formula	space group	system	theory	remark	result
Ir3Ge7(110) [Im-3m] on CaB2O4(001) [Pbcn]	-	-	ML-r2SCAN+rVV10	this method failed a lab check	separation work 0.55 J/m2
La3AgIn2Te8	I-42d	-	ML-r²SCAN	-	estimated energy gap 1.27 eV
TiMnAuP	P4/nmm	(001) surface	ML-RPBE	-	E_ads of OH (RPBE) 0.64 eV
Sr4As2Te	Pbam	-	ML-r²SCAN	-	bulk modulus K 33.1 GPa
K3OCl	Pm-3m	(211) surface plane, from the bulk band edges	ML-r²SCAN	-	E_vac − E_VBM 2.14 eV
amorphous Co60Mg22W18	-	-	ML-r²SCAN	a learned potential made the glass	formation energy 0.22 eV atom⁻¹
Sb	R-3m	isolated Si impurity	ML-r2SCAN+rVV10	-	solution energy referenced to the solute's elemental chemical potential 0.69 eV
PdTe(10-10) [P63/mmc]/BaZrO3(100) [Pm-3m] Schottky contact	-	-	ML-r2SCAN+rVV10 with HSE06 band edges	this method failed a lab check	electron Schottky barrier 2.67 eV
Ca2Sb7PdO5F17	Amm2	-	ML-r²SCAN	-	bulk modulus K 37.4 GPa
a-Ge16Sb9Te75	-	-	ML-r2SCAN+D3	a learned potential made the glass	formation energy 0.06 eV atom⁻¹
Ba2Zn2As3	C2/m	(010) surface plane, from the bulk band edges	ML-r²SCAN	-	E_vac − E_VBM 3.11 eV
Mn2CoGa	P4/nmm	neutral Vac_Ga center, in the gallium-rich limit	ML-r²SCAN	-	E_form 2.00 eV
Ba2HfOsO6	Fm-3m	-	ML-GGA-PBEsol	-	G 93 GPa
Zn2Hf2SbAs3	C2	Vac_Zn center, under the most favorable growth conditions for the defect	ML-r2SCAN with HSE06 band edges	further charges may be stable	E_form (EF at midgap) 1.18 eV
TlTi6S4N4	P21/m	-	ML-r²SCAN	-	G 32.8 GPa
ZrC	C2/m	(10-1) surface	ML-r²SCAN	-	E_vac − EF 4.00 eV
Ir3PtGaGe3	Pm	-	ML-r²SCAN	-	estimated energy gap 0.00 eV
Y2NF3	I-42d	at 300 kelvin	ML-r²SCAN	-	kL (no isotope scattering) 3.6 W m⁻¹ K⁻¹
Y2Pd2Ga3	C2/m	-	ML-r²SCAN	-	bulk modulus K 101 GPa
MnIn6Ag	P4/mbm	-	ML-r²SCAN	-	E_form 0.03 eV atom⁻¹
AlPO4(10−12)/Ta(110) interface	-	-	ML-r2SCAN+rVV10 with HSE06 band edges	-	electron Schottky barrier 2.82 eV
Ba3CaB8O16	Pba2	-	ML-r²SCAN	without LO-TO splitting	maximum zone-center phonon frequency (no LO-TO splitting) 1576 cm-1
Hf4Ti2InCoCuC	Amm2	-	ML-r²SCAN	-	estimated energy gap 0.00 eV
NpSc4Ga9S22	P21/m	-	ML-r2SCANh	-	total (electronic + ionic) dielectric constant 11.4